Estimated by a model fitted to DFT

surrogate HSE06 run on monoclinic HfO2, Si on the Hf site next to Si at an O site finished: binding energy (positive if they attract) (Si_Hf(0) + Si_O(+6) → Si_Hf–Si_O(+6)) = 2.62 eV
ML-HSE06 run on SiC [P63mc], vacancy-mediated molybdenum diffusion, 4H, on C's site, paired with a vacancy of C, charge 0 finished: long-range migration barrier = 5.26 eV